{"compound": "TaTlGa2Se5S2", "space_group": "P4/mmm", "method": "ML-DFT (r2SCAN)", "electronic permittivity by r2SCAN": 8}
{"compound": "Bi2SnPbRbCs", "space_group": "P212121", "method": "ML-r2SCAN and r2SCAN+rVV10", "electronic permittivity": 10}
{"compound": "DyCsTe2", "space_group": "R-3m", "method": "ML-r2SCAN and r2SCAN+rVV10", "electronic permittivity": 5.9}
{"compound": "strontium aluminate", "space_group": "P21/c", "method": "ML-r2SCANh", "electronic permittivity": 2.7}